a germanium/In0.4375Al0.1875Ga0.375As0.6875Sb0.3125 heterostructure, coherently strained to (001)-oriented GaSb was studied in ML-HSE06 + spin-orbit coupling (remark: this method failed a lab check), where its electron barrier from the first layer into the second equals 0.33 eV.
Within ML-r2SCAN+rVV10, CsNaLiSb (P1, triclinic) is found to have a shear modulus of 7.8 GPa.